Machine-learning estimates, not calculations

crystal  symmetry  case  functional  pairing energy for (Hᵢ–Kᵢ)•• formed from Hᵢ• + Kᵢ• (> 0 is attractive) [eV]
diamond cubic Si  Fd-3m  interstitial H next to interstitial K  ML-estimated HSE  -0.25